Output of a DFT surrogate (not first-principles results).

Calculations on Te12La6Ga [R-3] with ML-DFT (r2SCAN) yield a volume-specific absorption cross-section σ_abs/V of a small sphere in H₂O (400–700 nm) of 7.6 μm²/μm³.

With ML-r2SCAN+rVV10 and r2SCAN, we obtain for AgCd2InS4 [I-42m] an average LO phonon energy of 35 meV.

Calculations on SrCdP4O12 [P21/c] with ML-r2SCAN shifted to the HSE06 gap yield a birefringence Δn at long wavelengths of 0.014.

With ML-DFT (r2SCAN), we obtain for Ti4RuIr3 [P4/mmm] a bandwidth of spin-wave excitations of 423 meV.

Calculations on Rb3Al3N4 [I-42m] with ML-hybrid DFT (HSE06) yield a bandgap calculated with spin–orbit coupling (SOC) of 2.8 eV.

With ML-DFT (r2SCAN), we obtain for Ti5TaSi4 [P4/mmm] an interband part of Im ε(ω) at a photon energy of 1.25 eV of 29.

Calculations on MgNiCuGa2 [I-4m2] with ML-DFT (r2SCAN) yield an elastic modulus c13 of 86 GPa.

Calculations on CuCoSe4 [C2/m] with ML-DFT (r2SCAN) yield an αs (opaque sample) of 42 %.

Calculations on BiMn(AsO4)2 [I-4m2] with ML-r2SCAN+U yield an interband part of Im ε(ω) at a photon energy of 0.75 eV of 4.5.

With ML-DD-RSH-CAM, we obtain for Se vacancy in Ge4SeO3 [P-1] (remark: further charges may be stable) a (0/-) acceptor level below the conduction band of 0.7 eV.

Calculations on ZrH3WN6O7 [P21/m] with ML-DFT (r2SCAN) yield a r²SCAN energy gap without spin-orbit interaction of 2.3 eV.

Calculations on Au5Mg4Ge [P4/mmm] with ML-DFT (r2SCAN) yield an interband part of Im ε(ω) at a photon energy of 0.5 eV of 110.

With ML-DFT (r2SCAN), we obtain for VGaGe2 [Immm] a theoretical density of 6.8 g cm⁻³.

Calculations on Ti2Ga2Mo2RhAu2 [P4mm] with ML-DFT (r2SCAN) yield a bulk resistivity × electron mean free path of 17 ×10⁻¹⁶ Ω m².

Calculations on Ag3Mg2SnS6 [C2/m] with ML-DFT (r2SCAN) yield a theoretical density of 4.9 g cm⁻³.

Calculations on CdOs2Si2 [I4/mmm] with ML-DFT (r2SCAN) yield an elastic modulus of 212 GPa.